amorphous Al52Si25Hf23 oxide / ML-r2SCAN with HSE06's shift (remark: a learned potential made the glass; this method failed a lab check) / predicted Tauc-plot optical bandgap 6.1 eV
amorphous Zr–Hf–Si–O (17 at.% Zr, 8.7 at.% Hf, 7.7 at.% Si and 66.7 at.% O) / ML-r2SCAN with HSE06's shift (remark: a learned potential made the glass; this method failed a lab check) / predicted Tauc-plot optical bandgap 5.4 eV